ML-r2SCAN predicts that Li2AgIn2AlTe6 (I-42d) has a K_0 of 31.9 GPa.